Machine-learning estimates for known or invented materials:

compound & symmetry & case & method & remark & result \\
\hline
hexagonal Y$_{2}$Mg$_{6}$Zr & P6/mmm & - & ML-r2SCAN meta-GGA & - & predicted band-gap energy 0.0 eV \\
Al$_{2}$Sn$_{2}$O$_{7}$/ML WS$_{2}$ gate stack & - & - & ML-r2SCAN with hybrid band edges & a learned potential made the glass; this method failed a lab check & conduction-edge offset (Al$_{2}$Sn$_{2}$O$_{7}$ relative to WS$_{2}$) -0.7 eV \\
cubic magnesium selenide & F-43m & - & ML-r2SCAN meta-GGA & without LO-TO splitting & ω$_{max}$(Γ) 274 cm⁻¹ \\
trigonal Rb$_{2}$HfAs$_{2}$S$_{6}$ & P-3 & - & ML-r2SCAN+rVV10 & - & average electron effective mass 1.4 m_e \\
rhombohedral Na$_{3}$Tl(NO$_{3}$)$_{4}$ & R32 & - & ML-r2SCAN meta-GGA & - & m$_{h}$* 11 m_e \\
amorphous aluminum silicon strontium hafnium oxynitride (Al$_{0.38}$Si$_{0.28}$Sr$_{0.2}$Hf$_{0.14}$O$_{0.675}$N$_{0.623}$) & - & - & ML-r2SCAN+rVV10 & a learned potential made the glass & formation energy per atom -2.3 eV/atom \\
cubic Sr$_{2}$MnTiO$_{6}$ & Fm-3m & - & ML-r2SCAN+U & without LO-TO splitting & ω$_{max}$(Γ) 814 cm⁻¹ \\
monoclinic strontium metasilicate & C2/c & $\mathrm{Va_{Sr}}$ migration, ion charge: 2, path: the easiest & ML-r2SCAN on a learned potential's paths & - & migration barrier 1.6 eV \\
monolayer HfS2 on TaC(100) & - & - & ML-r2SCAN+rVV10 & - & rigid work of separation 1.0 J m⁻² \\
Ru(0001)/ZrS$_{3}$(001) interface & - & - & ML-r2SCAN+rVV10 with HSE06 band edges & this method failed a lab check & n-type Schottky barrier height 0.2 eV \\
CuZn(110) contact to ML SnSe$_{2}$ & - & - & ML-r2SCAN+rVV10 with HSE06 band edges & this method failed a lab check & n-type Schottky barrier height 0.3 eV \\
amorphous Si56Sc44 oxynitride with 20% N & - & - & an ML model of a learned potential & - & density (d) 3.1 g cm⁻³ \\
orthorhombic FeRh$_{4}$Pt$_{5}$ & Pmmm & (103) surface & ML-r2SCAN meta-GGA & - & E$_{vac}$ − E$_{F}$ 5.2 eV \\
orthorhombic KZnScS$_{3}$ & Cmcm & (010) surface & ML-r2SCAN+rVV10 & - & ionization potential 3.4 eV \\
amorphous silicon scandium oxynitride (Si$_{0.64}$Sc$_{0.36}$O$_{0.91}$N$_{0.607}$) & - & - & ML-r2SCAN meta-GGA & a learned potential made the glass & predicted E$_{g}$ (with band tails) 3.1 eV \\
Rh-doped Cu at 550 K & - & - & ML-r2SCAN meta-GGA & - & grain boundary segregation free energy -0.1 eV \\
monoclinic Ag$_{2}$AsO$_{3}$F & C2/c & - & ML-r2SCAN meta-GGA & without LO-TO splitting & ω$_{max}$(Γ) 850 cm⁻¹ \\
β-(Al$_{x}$Ga$_{1-x}$)$_{2}$O$_{3}$ (x = 0.375)–β-Al$_{0.75}$In$_{0.5}$Ga$_{0.75}$O$_{3}$ heterointerface, coherently strained to (−201)-oriented β-In$_{0.25}$Ga$_{1.75}$O$_{3}$ & - & - & an ML model of a dielectric-dependent hybrid + spin-orbit coupling & this method failed a lab check & valence-band offset (β-Al$_{0.75}$Ga$_{1.25}$O$_{3}$ minus β-Al$_{0.75}$In$_{0.5}$Ga$_{0.75}$O$_{3}$) -0.3 eV \\
GaP(111)B/Bi$_{4}$O$_{7}$(010) interface & - & - & ML-r2SCAN+rVV10 with HSE06 band edges & - & valence-band offset (GaP minus Bi$_{4}$O$_{7}$) 1.2 eV \\
monoclinic BiV$_{3}$O$_{6}$ & C2/m & (101) surface & ML-r2SCAN+U & - & γ$_{surf}$ 0.8 J m⁻² \\
orthorhombic lanthanum yttrium oxide & Pnma & (301) surface & ML-r2SCAN meta-GGA & - & ionization potential 5.3 eV \\
monoclinic Nb$_{3}$Pd$_{2}$Zn$_{7}$ & P2$_{1}$/m & - & ML-r2SCAN meta-GGA & - & predicted band-gap energy 0.0 eV \\
tetragonal Sr$_{2}$Ag$_{2}$NiO$_{2}$Se$_{2}$ & I4/mmm & Ag interstitial migration, ion charge: 1, path: the easiest & ML-HSE06 on a learned potential's paths & - & migration barrier 0.0 eV \\
triclinic Sr$_{7}$Mg$_{7}$Sc$_{11}$Zn$_{11}$In$_{23}$ & P1 & (2-10) surface & ML-r2SCAN meta-GGA & - & γ$_{surf}$ 0.9 J m⁻² \\